compound  symmetry  system  functional  remark  result
Tm2Fe4CuHg3(210) surface  Pm-3m  -  ML-DFT-r2SCAN  -  γ_surf 1.2 J m-2
Zn2InAlO5  P63/mmc  -  ML-DFT-r2SCAN  -  r2SCAN-calculated ε_inf 3.7
Cd3Os on a-ZrO2  -  -  ML-DFT-r2SCAN  a learned potential made the glass; this method failed a lab check  Φ_m,eff 3.9 eV
Ti16Sn8O47Te  Cm  -  ML-DFT-r2SCAN  -  r2SCAN-calculated ε_inf 5.9
In5P3S3  Cm  chlorine substitutional on sulfur, at the allowed chemical potentials that minimize its formation energy  ML-r2SCAN+rVV10 with HSE06 band edges  further charges may be stable  formation energy for E_F in the middle of the band gap 0.0 eV
TlZn4InAg2Se8  R3m  -  ML-r2SCAN+rVV10  -  shear modulus μ 18 GPa
PbHgSe2  P3m1  -  ML-DFT-r2SCAN  -  formation energy from the elements -0.4 eV per atom
fcc Al(111)/orthorhombic RuSb2(010) contact  -  -  ML-r2SCAN+rVV10 with HSE06 band edges  this method failed a lab check  n-type SBH -0.1 eV
Ir3Ti on a-ZrO2  -  -  ML-DFT-r2SCAN  a learned potential made the glass  ideal work of separation with unrelaxed surfaces 2.7 J m-2
amorphous SnO2-GeO2 (35 mol% GeO2, balance SnO2)  -  -  ML-r2SCAN with HSE06's shift  a learned potential made the glass; this method failed a lab check  predicted Tauc band gap 2.6 eV
amorphous Ta2O5-B2O3-SiO2 (molar ratio 67:16.5:16.5)  -  -  ML-r2SCAN+rVV10  a learned potential made the glass  ΔE_f -2.9 eV per atom
pyrochlore Nd2Sn2O7  -  antisite neodymium on the tin sublattice  ML-DFT-HSE06  further charges may be stable; 4f levels left out  E(0/-1) - E_VBM 0.8 eV
Ni(111) on MgO(110) (rock salt structure)  -  -  ML-r2SCAN+rVV10 with HSE06 band edges  -  n-type SBH 3.2 eV
MoSi on a-ZrO2  -  -  ML-DFT-r2SCAN  a learned potential made the glass; this method failed a lab check  Φ_m,eff 4.1 eV
Al0.3125Ga0.6875Sb/Al0.375Ga0.625As0.625Sb0.375 heterojunction (substrate: In0.875Al0.125As(001))  -  -  ML-HSE06 + spin-orbit coupling  this method failed a lab check  E_v(Al0.3125Ga0.6875Sb) - E_v(Al0.375Ga0.625As0.625Sb0.375) 0.3 eV
Mg2BiPtPbSe3F7  P-1  -  ML-r2SCAN+rVV10  -  hole effective mass 0.9 m₀